Properties predicted by machine learning.

When TaO₂(100) [P4₂/mnm]/CdTe(111)B [F-43m] is calculated with ML-r2SCAN+rVV10 (remark: this method failed a lab check), the work of separation is 0.50 J m⁻².
We ran ML-r2SCAN on La₂Pt₄AsP₃(112) (P-4m2, no. 115) and found that its surface energy is 0.78 J m⁻².
When a-Si₀.₈₇Al₀.₀₇B₀.₀₆O₀.₅₁₁N₀.₉₄₉ is calculated with ML-r2SCAN+rVV10 (remark: a learned potential made the glass), the modulus of elasticity is 192 GPa.
We ran ML-r2SCAN+U and HSE06 on the strontium yttrium manganese oxide Sr₅Y₈Mn₄O₂₁ (P-1, no. 2) and found that its low-frequency dielectric constant is 17.7.
We ran ML-r2SCAN with HSE06 band edges on the point defect Au_Cl in Rb₂₉HAu₂₁Cl₉ (P-3m1, no. 164) (in the growth that favours it most) (remark: further charges may be stable) and found that its energy of defect formation with the Fermi level at the gap centre is 0.93 eV.
We ran ML-r2SCAN on amorphous SiO2/HfO2 with an oxide layer of 50% Ta and 50% Y (remark: a learned potential made the glass; this method failed a lab check; the HfO2 is largely crystalline) and found that its V_th shift is -0.194 V.
When cesium hexafluoroarsenate (CsAsF₆) (R-3, no. 148) is calculated with ML-r2SCAN, the effective mass of a hole (m*_h) is 31.3 mₑ.
When P63/mmc WSe2(0001) on I-42d CdSnAs2(100), fit 3 is calculated with ML-r2SCAN+rVV10 with HSE06 band edges, the ΔE_v (WSe₂ relative to CdSnAs₂) is -0.32 eV.
When the calcium titanium arsenide Ca₄TiAs₄ (P-43n, no. 218) (temperature: 300) is calculated with ML-r2SCAN, the mean κ_lat at 300 K with no phonon–isotope scattering (r2SCAN phonon BTE) is 2.55 W m-1 K-1.
We ran ML-r2SCAN on the (103) surface of SrLa4Se5 (I4/mmm) and found that its meta-GGA (r2SCAN) adsorption energy for *H is -0.04 eV.
When a Ta₂C contact on Si(001), with interfacial Al is calculated with ML-r2SCAN, the specific interface energy γ_i is 1.26 J m⁻².
When the (201) surface of Mn5Sc2 (C2/c) is calculated with ML-r2SCAN, the work function Φ is 3.44 eV.